Estimates, from a fitted model

Columns: ML-estimated phononic thermal conductivity [W/mK]; ML-estimated enthalpy of formation ΔH_f [eV/atom]; ML-estimated melting point [K]; ML-estimated Debye temperature θ_D [K]
NiGeTe 4.67 -0.28 1100 290
Sr3Ga3Al2As7 2.23 -0.83 1400 280
Li2SiP2 [Ibam, orthorhombic] 5.8 -0.63 1300 450
Bi2SBr [C2/m, monoclinic] 0.80 -0.44 750 130
In0.6Ga0.4P 30.6 -0.42 1300 340
Pr0.9Fe3.95Sb12Ru0.05 1.26 -0.21 1200 300
Ta0.81IrSb0.85P0.15 4.29 -0.50 1900 250
Ag3SnV7 6.7 0.03 1500 310